# Predictions of a model fitted to DFT for real and hypothetical materials (not first-principles results)

With ML-DFT-r2SCAN, we obtain for Ba2Pd6As3 (P-62m, No. 189) a volume-normalised absorption cross-section of a small spherical particle in water over 700–1350 nm of 5.60 μm²/μm³.
Calculations on amorphous Si61Ba32Ti7 oxide with ML-r²SCAN with HSE06's shift (remark: a learned potential made the glass; this method failed a lab check) yield a RI at 633 nm of 1.651.
With ML-r²SCAN+U+rVV10, we obtain for CuCa3Br8 (C2/m, No. 12) an energy of the next same-spin conduction band above the lowest conduction band of 3.53 eV.
With ML-DFT-r2SCAN, we obtain for Al3Zn14Ag3Se6S2O12 (Fmm2) a largest shear piezoelectric strain coefficient of 9.5 pC/N.
Calculations on Sc9In3Cu8Bi4O32 (I4mm) with ML-DFT-r2SCAN yield a polaron-renormalized electron effective mass of 2.69 m0.
Calculations on BAlO3 (P-1) with ML-DFT-r2SCAN yield a pressure derivative of the band gap of 47 meV/GPa.
Calculations on Hf3TaO8 (R-3m, No. 166) with ML-r²SCAN+rVV10 yield a total solar absorptance of an opaque surface of 79.2 %.
Calculations on non-crystalline SiC4.733N0.933 (mass density 3.011 g cm⁻³) with ML-r²SCAN+rVV10 (remark: a learned potential made the glass) yield a mean bond length of 1.596 Å.
With ML-r²SCAN+rVV10, we obtain for Cmcm SnSe(111) on Ia-3 Mg3P2(110) a minimum interfacial distance of 2.47 Å.
With ML-r²SCAN+rVV10, we obtain for AcHg7P12N (P6_3, No. 173) a net magnetic moment μ of 0.000 μ_B/atom.
Calculations on Ca7SnC2O14 (R-3, No. 148) with ML-DFT-r2SCAN yield a me*[001] of 1.06 m0.
Calculations on AlTa2V2Se8 (Imm2, No. 44) with ML-DFT-r2SCAN yield an elastic stiffness constant C44 of 40.6 GPa.
Calculations on Cu2MgPTe3Pd (Cm, No. 8) (at 300 K) with ML-DFT-r2SCAN yield a κL of 2.03 W/mK.
Calculations on Ba2Cu2Al (Immm, No. 71) with ML-DFT-r2SCAN yield an energy of the lowest-lying plasmon of 8.9 eV.
Calculations on C8H8O14As2Ge4 (P2_1/c, No. 14) with ML-r²SCAN+rVV10 yield an elastic stiffness constant C66 of 11.7 GPa.
With ML-DFT-r2SCAN, we obtain for Ag4Sc2In3Sn2 (P-1, No. 2) a theoretical density of 7.71 g/cc.